Estimates for ideal, clean interfaces

scandium monoselenide (100)/hafnium diselenide (0001) | estimated r2SCAN+rVV10 (remark: this method failed a lab check: work of separation) | separation work: 0.55 J/m²
F-43m InP(100) on P42/nmc Zn3P2(001) | estimated r2SCAN+rVV10 | separation work: 1.17 J/m²
P21/c Co2Al9(001) on Pm-3m TmTl(110) | estimated r2SCAN+rVV10 | separation work: 2.25 J/m²
titanium monosilicide (001)/AgCd<sub>2</sub>GaS<sub>4</sub>(100) | estimated r2SCAN+rVV10 (remark: this method failed a lab check: work of separation) | separation work: 1.22 J/m²